Estimates, from a fitted model

The ML-estimated lattice parameter shown by Ba3N2 (Ia-3) is 12.13 Å.